None of the values below was calculated or measured; each is a machine-learned estimate of what the named method would yield. Some random noise has been added.

Property: pair binding energy; system: the Ru_i defect taken up by the V_Ge defect in SiGe (F-43m) (remark: all defects neutral); estimated HSE06 value: about 3.59 eV.
As for Mo2C(111) (ζ-Fe2N structure) covered first with S at 3.1 atoms per nm² and then with Li(110) (remark: this method has passed no lab check, and failed one on pairs that react), the relaxed work of adhesion with estimated r2SCAN+rVV10 comes out at about 2.26 J/m2.
Here the pair dissociation energy (energy needed to split the neutral pair into isolated neutral defects) for the centre in zinc-blende AlAs resulting from the capture of the Ti_i defect by the As monovacancy is given by estimated HSE06 as 2.3 eV.
Entry for one Ti atom in an interstitial position sitting between the Rh (fcc) film and the Ge(001) surface (remark: an idealized interface): estimated r2SCAN segregation energy (negative when the best interface site is more stable than a site inside the semiconductor) = about -2.94 eV.
In the case of a vacancy decorated with three Mg and one Ge on adjacent substitutional sites in silicon (remark: all defects neutral), the total binding energy from estimated HSE06 is 5.81 eV.
With exchange and correlation described by estimated HSE06, the pairing energy (isolated neutral defects minus neutral pair, positive if bound) for a defect pair in SiGe (F-43m) with the Co interstitial next to the Se_Si substitutional defect is 0.8 eV.
Note that the estimated r2SCAN solute segregation energy (energy with the dopant at its preferred interface site less that with it in the semiconductor) for interstitial Ag at the buried interface of YPd3-covered Ge(001) (remark: an idealized interface) is -1.6 eV.
For a system consisting of the Zn_i defect at the interface between Ti (hcp) and Si(001) (remark: an idealized interface), the estimated r2SCAN segregation energy (minimum dopant energy over interface sites minus its energy within the semiconductor) is about -2.5 eV.
According to estimated r2SCAN, the best-site segregation energy for one Be atom in place of a host Si atom where NiGe meets Si(110) (remark: an idealized interface) equals -1.7 eV.
In the case of In(101) deposited over 11.1 atoms of B per square nanometre on caesium chloride-type RuSi(110) (remark: this method has passed no lab check, and failed one on pairs that react), the work of separation (relaxed, with the impurity staying on whichever surface gives the lower energy) from estimated r2SCAN+rVV10 is about 1.17 J/m2.
Estimated HSE06 | the V_Hf defect with the S interstitial as its nearest neighbour in HfO2 (P21/c) (remark: all defects neutral) | defect-defect binding energy | about 8.62 eV
Modelling an interface between PdGe and Si(111) containing a single P atom replacing Si (remark: an idealized interface) with estimated r2SCAN, one finds that the energy of segregation (dopant at the optimal interface site minus dopant in the semiconductor) is about -0.8 eV.
Estimated r2SCAN | Rh(111) on β-NaFeO2-type LiGaO2(010) with 10.0 F atoms per square nanometre where the two meet (remark: not checked against measurements) | work of separation (relaxed, with the impurity staying on whichever surface gives the lower energy) | about 1.1 J/m2
Within estimated r2SCAN, the interfacial segregation energy for an interface between amorphous In0.9P0.1O1.6 and Si(001) containing interstitial B (remark: an idealized interface; a learned potential made the glass) comes to about -4.35 eV.
